- La4Mg6IrSn6 (Im-3m), (310) surface: ML-r²SCAN workfunction 3.5 eV
- NbSb2 (20-1) on GaAs (111)B: ML-r2SCAN+rVV10 (remark: this method failed a lab check) work of interfacial separation 1.1 J/m²
- Sr2SiS4 (R-3m, #166), carriers: holes: ML-HSE06 with spin-orbit coupling where it matters, averaged at 300 K, over all directions direction-averaged hole mass from HSE06 1.1 mₑ
- In0.5Ga0.5As/Cd0.3125Mg0.6875S0.0625Se0.9375 heterostructure grown on InP(001): ML-HSE06+SOC (remark: this method failed a lab check) valence-band edge of In0.5Ga0.5As above that of Cd0.3125Mg0.6875S0.0625Se0.9375 1.4 eV
- amorphous Mg40Sr40Ta20 oxide: an ML model of a learned potential volumetric mass density 4.9 g/cm^3
- ScIr2 (R-3m), Ir migration by the vacancy mechanism, path: the easiest: ML-r2SCAN on a learned potential's paths migration barrier 1.9 eV
- Si13As9 (P2/m, #10), at 300 K: ML-r²SCAN κ_L (isotopically pure) 24 W/m·K
- MoAuSi (Pnma): ML-r²SCAN compression modulus 189 GPa
- Rh3Sr2As (Pm-3, #200): ML-r²SCAN bare plasma frequency ω_pl 2.5 eV
- Sc4TeSe (P2_1/m, #11), (Te_Se + Se_Te) defect complex, charge: 0: ML-r²SCAN site-exchange energy for two neighboring atoms 0.3 eV
- Sr(AsF6)F (P-1): ML-r²SCAN effective mass of a hole (m*_h) 6 mₑ
- BiLiSiS4 (P4/nbm, #125), (1 0 0)-oriented surface: ML-r2SCAN+rVV10 E_vac − E_VBM 6.5 eV